Estimated by a model fitted to DFT

ML-predicted HSE06 hybrid DFT gives C on the Zr site paired with Se on the O site (CZr–SeO) in zircon-type O₄SiZr (remark: shallow levels aren't counted) a (0/+2) level's depth below the conduction band minimum of 4.76 eV.
ML-estimated HSE06 hybrid DFT gives N on the O site paired with Re on the Hf site (NO–ReHf) in ferroelectric orthorhombic HfO₂ (remark: shallow levels aren't counted) a (+6/+8) level relative to the valence band maximum of 0.49 eV.
ML-estimated HSE06 hybrid DFT predicts that Ge on the B site paired with La on the B site (GeB–LaB) in h-BN has a binding energy of the complex (positive means attraction) for (Ge_B-La_B)• from Ge_B• + La_B× of 0.43 eV.
estimated HSE06 hybrid DFT gives N on the O site paired with Ni at an interstitial site (N_O–Niᵢ) in monoclinic O₂Zr (P2₁/c, monoclinic) a binding energy of the complex (positive means attraction) for (N_O-Niᵢ)•••••• from N_O•••• + Niᵢ•• of -1.04 eV.